{"compound": "CaAg2MoS4", "space_group": "P63/mmc", "method": "ML-r2SCAN", "formation energy [eV/atom]": -0.85}
{"compound": "CdGa2Si2S2", "space_group": "R-3m", "method": "ML-r2SCAN+rVV10", "predicted band gap [eV]": 1.19}
{"compound": "tetragonal TaAs(001) on a monoclinic ZrO2(111) substrate", "method": "ML-r2SCAN+rVV10 with HSE06 band edges", "remark": "this method failed a lab check", "electron barrier [eV]": 0.91}
{"compound": "Ir(001) deposited on Si2N2O(010)", "method": "ML-r2SCAN+rVV10", "remark": "this method failed a lab check", "work of separation [J/m²]": 2.81}
{"compound": "Mo3Si/GaSb(001)", "method": "ML-r2SCAN", "interface energy [J/m²]": 1.53}
{"compound": "cubic TiC(100) on a monoclinic ZrSe3(001) substrate", "method": "ML-r2SCAN+rVV10 with HSE06 band edges", "remark": "this method failed a lab check", "electron barrier [eV]": 0.17}
{"compound": "Ga4SbP3", "space_group": "P-43m", "system": "P and Sb on each other's sites, charge: 0", "method": "ML-r2SCAN+rVV10", "energy to exchange two nearby atoms [eV]": -0.31}
{"compound": "ZrH2Te", "space_group": "R3m", "method": "ML-r2SCAN+rVV10", "predicted band gap [eV]": 0.38}
{"compound": "AgCdFeSe3 (silver cadmium iron selenide)", "space_group": "I-42d", "system": "(103) surface", "method": "ML-r2SCAN+rVV10", "surface energy [J/m2]": 0.57}
{"compound": "Al-Zr-Ba compound Al2Zr3Ba6", "space_group": "C2/m", "method": "ML-r2SCAN+rVV10", "plasma frequency [eV]": 1.53}
{"compound": "ZnIn2Te4 (zinc indium telluride)", "space_group": "I-4", "system": "neutral V_Te defect, tellurium-rich environment", "method": "ML-r2SCAN+rVV10", "formation energy [eV]": 2.01}
{"compound": "Ag2Bi4Te7", "space_group": "R-3m", "method": "ML-r2SCAN+rVV10", "formation energy [eV/atom]": -0.20}
{"compound": "V5PdTe4 (vanadium palladium telluride)", "space_group": "R-3m", "method": "ML-r2SCAN+rVV10", "bulk modulus [GPa]": 60}
{"compound": "TaNb2Cu2Sb3Ru", "space_group": "F-43m", "system": "O_Sb defect, in the growth environment that most promotes this defect", "method": "ML-r2SCAN with HSE06 band edges", "remark": "further charges may be stable", "formation energy with Fermi level in mid gap [eV]": 5.31}
{"compound": "amorphous Sr45Hf29Zn26 oxide", "method": "ML-r2SCAN+rVV10", "remark": "a learned potential made the glass", "Young's modulus [GPa]": 77}
{"compound": "interface of Si with InAs, (001) orientation, at the in-plane lattice constant of InP", "method": "ML-HSE06+SOC", "remark": "this method failed a lab check", "hole barrier from the first layer into the second [eV]": -0.11}
{"compound": "largely disordered HfV on top of HfO2, with 4.5 interfacial O atoms per nm²", "method": "ML-r2SCAN", "remark": "a learned potential made the glass; this method failed a lab check", "effective work function [eV]": 3.54}
{"compound": "NaCa2Sc2AgF12", "space_group": "P1", "method": "ML-r2SCAN", "hole mass [m_e]": 26.7}
{"compound": "ZrOs/3C-SiC(001)", "method": "ML-r2SCAN", "interface energy [J/m²]": 1.64}
{"compound": "Ta3Sn on CdSe(0001)", "method": "ML-r2SCAN", "interface energy [J/m²]": 0.51}
{"compound": "Tc in the Au matrix (T = 400 K)", "method": "ML-r2SCAN", "free energy of segregation to grain boundaries [eV]": -0.12}
{"compound": "Nb3Ir on Ge(001)", "method": "ML-r2SCAN with HSE06 band edges", "remark": "this method failed a lab check", "electron barrier [eV]": 0.51}
{"compound": "RuSn2Si (ruthenium tin silicide)", "space_group": "Cmcm", "system": "(041) surface", "method": "ML-r2SCAN", "surface energy [J/m2]": 0.74}
{"compound": "CaLa2O4", "space_group": "I222", "method": "ML-HSE06", "static dielectric constant": 21.6}
{"compound": "Tc-Pd-Ni-Al compound TcPdNiAl", "space_group": "F-43m", "method": "ML-r2SCAN", "phonon-limited resistivity at 300 K [μΩ cm]": 36.5}
{"compound": "TaAl5Os2Ru6Pt6", "space_group": "Amm2", "method": "ML-r2SCAN", "bulk modulus [GPa]": 264}
{"compound": "AlSi4 (aluminum silicide)", "space_group": "I41/a", "method": "ML-r2SCAN", "bulk modulus [GPa]": 87}
{"compound": "ScGe/AlAs(110)", "method": "ML-r2SCAN", "interface energy [J/m²]": -0.01}
{"compound": "a-Ge0.47S0.3Se0.23", "method": "ML-HSE06", "remark": "a learned potential made the glass", "predicted gap without tail states [eV]": 2.08}
{"compound": "Ag4Bi2O5", "space_group": "Pnna", "system": "(101) surface", "method": "ML-r2SCAN", "ionization energy [eV]": 4.94}
{"compound": "Pa-Ti-Mo compound Pa4TiMo", "space_group": "P6/mmm", "system": "(21-31) surface", "method": "ML-r2SCAN", "work function [eV]": 3.59}
{"compound": "KTaO3/LaAl0.75In0.25O3 on KTaO3(001)", "method": "an ML model of a dielectric-dependent hybrid+SOC", "remark": "this method failed a lab check", "hole barrier from the first layer into the second [eV]": -0.10}